Estimates for ideal, clean interfaces

According to ML-predicted r2SCAN+rVV10, Nb₄AlC₃(0001) covered by IrGe₄(0001) has a separation work of 3.99 J m-2.

At the ML-predicted r2SCAN+rVV10 level, R-3m Y2C(0001) on P63mc ZnO(10-10) (remark: this method failed a lab check: work of separation) shows a separation work of 3.1 J m-2.

According to ML-predicted r2SCAN+rVV10, an Au(111) coating on SnO2-terminated BaSnO₃(001) (remark: this method failed a lab check: a work of adhesion's change between two substrates) has an ideal work of separation (W_sep) of 0.99 J m-2.

At the ML-predicted r2SCAN+rVV10 level, KNO₃(112̄0) covered by Mo₂C(101) (remark: this method failed a lab check: work of separation) shows a separation work of 1.29 J m-2.

According to ML-predicted r2SCAN+rVV10, CaCrO₄(100) covered by Pt₂Te₃(0001) (remark: this method failed a lab check: work of separation) has a separation work of 0.32 J m-2.

At the ML-predicted r2SCAN+rVV10 level, Li(111) covered by Rh(100) shows a separation work of 3.4 J m-2.

According to ML-predicted r2SCAN+rVV10, a Sr(001) coating on Ni₂B(101) (remark: this method has passed no lab check, and failed one on pairs that react) has an ideal work of separation (W_sep) of 2.34 J m-2.

According to ML-predicted r2SCAN+rVV10, R-3m PtCoO2(0001) on I4/mmm Sr3Ti2O7(001) (remark: this method failed a lab check: work of separation) has a separation work of 1.71 J m-2.

According to ML-predicted r2SCAN+rVV10, Y(0001) on AlPO4(10−12) (berlinite structure) (remark: this method failed a lab check: a work of adhesion's change between two substrates) has an ideal work of separation (W_sep) of 1.94 J m-2.

According to ML-predicted r2SCAN+rVV10, YOF(0001) covered by TaAs₂(201̄) (remark: this method failed a lab check: work of separation) has a separation work of 0.33 J m-2.

At the ML-predicted r2SCAN+rVV10 level, ZrC(100) covered by ScPt₃(100) shows a separation work of 3 J m-2.

According to ML-predicted r2SCAN+rVV10, MnPt(101) covered by Pd₃Sn(100) has a separation work of 3.5 J m-2.